ML-DFT (r2SCAN) gives TaCoNiPt (Pmmm) a rms Fermi velocity of 4.72 ×10⁵ m/s.
ML-DFT (r2SCAN) gives Sr3ScZn4 (P4/mmm) a rms Fermi velocity of 4.90 ×10⁵ m/s.